Approximate values from a learned model for possibly hypothetical materials (not simulated directly).

When a Ni(111)/diamond-type C(110) stack is calculated with ML-r²SCAN+rVV10 with HSE06 band edges, the n-type Schottky barrier height is 4.15 eV.

When TaIrS (space group P21) is calculated with ML-HSE06, the predicted energy band gap is 0.07 eV.

When Hf6AgAuC2N2 (space group R-3m) is calculated with ML-PBEsol, the predicted energy band gap is 0.00 eV.

We ran ML-r²SCAN and HSE06 on RbAgTe (rubidium silver telluride) (space group Pmma) and found that its ε_s is 8.2.

We ran ML-RPBE on the (022̄1) face of LaScS₂ (lanthanum scandium sulfide) (space group R3m) and found that its DFT (RPBE) adsorption energy for H* is -0.79 eV.

We ran ML-r2SCAN on Lu₅La₃O₁₂ (lutetium lanthanum oxide) (space group I2₁2₁2₁) and found that its shear modulus is 61 GPa.

When Se on Cl's site in BeCl2 (space group Ibam) is calculated with ML-r²SCAN+rVV10 with HSE06 band edges (remark: further charges may be stable), the ε(0/−) − E_v is 3.82 eV.

When V2NiAl (space group P4/mmm) is calculated with ML-r2SCAN, the plasma energy ħω_p (r2SCAN) is 3.84 eV.

We ran ML-r²SCAN+rVV10 on HfNbSe₄ (hafnium niobium selenide) (space group Aem2) and found that its formation energy from the elements is -1.20 eV per atom.

When Fm-3m InTe(110) on P213 OsSi(110) is calculated with ML-r²SCAN+rVV10 with HSE06 band edges (remark: this method failed a lab check), the n-type Schottky barrier height is 0.72 eV.

When Ba2U3O11 (space group Cm) is calculated with ML-r2SCAN, the clamped-ion dielectric permittivity ε(∞) is 4.36.

When Ni7AlS16 (space group R-3) is calculated with ML-r²SCAN+D4, the predicted energy band gap is 0.00 eV.

When N_{Se} in platinum diselenide (space group R3̄m) is calculated with ML-r²SCAN+rVV10 with HSE06 band edges (remark: further charges may be stable), the ε(0/−) − E_v is 0.78 eV.

We ran ML-r²SCAN+rVV10 on Ta₈Sn₉RuO₂₅ (tantalum tin ruthenium oxide) (space group P4/nmm) and found that its predicted energy band gap is 0.00 eV.

When melt-quenched amorphous Si₀.₅₂W₀.₂₄Ca₀.₁₅B₀.₀₉O₂.₀₄₅ is calculated with ML-r²SCAN+rVV10 (remark: a learned potential made the glass), the Young's modulus of elasticity is 46.6 GPa.

We ran ML-r2SCAN on the (112̄6) face of K₃Ag₃As₂ (potassium silver arsenide) (space group R3̄m) and found that its γ_surf is 0.44 J/m^2.